Predictions of a model fitted to DFT for possibly hypothetical materials (not simulated directly):

Calculations on AgMg(110) on Sr-ended SrHfO3(010) (orthorhombic perovskite structure) with ML-r2SCAN+rVV10 with HSE06 band edges yield an n-type SBH of 2.2 eV.

With ML-r2SCAN+rVV10 with HSE06 band edges, we obtain for the lithium niobate-structured LiTaO3 (10−10)/Sb (0001) interface an n-type SBH of 1.8 eV.